Surrogate-model predictions

Compound	Theory	Remark	Work of separation [J/m²]
monoclinic ZrSe₃ (001) on rhombohedral GeTe (112̄0)	ML-predicted r2SCAN+rVV10	-	0.32
hexagonal Nb₄AlC₃ (0001) on cubic GaSb (110)	ML-predicted r2SCAN+rVV10	this method failed a lab check: work of separation	2.52
hexagonal SrAg₅ (0001) on rhombohedral LiCoO₂ (0001)	ML-predicted r2SCAN+rVV10	this method failed a lab check: work of separation	1.24
Cmcm InPO4(011) on P21/c TaON(100)	ML-predicted r2SCAN+rVV10	-	1.44
P42/mnm RuO2(110) on P63/mmc YCuO2(11-22)	ML-predicted r2SCAN+rVV10	this method failed a lab check: work of separation	1.8
tetragonal FePd (001) on cubic SrN₂O₆ (100)	ML-predicted r2SCAN+rVV10	this method failed a lab check: work of separation	3.82
rutile-type RuO₂ (110) on cubic CsH (100)	ML-predicted r2SCAN+rVV10	this method failed a lab check: work of separation	0.84
Pna21 BeSiN2(010) on R-3c IrF3(10-11)	ML-predicted r2SCAN+rVV10	-	2.18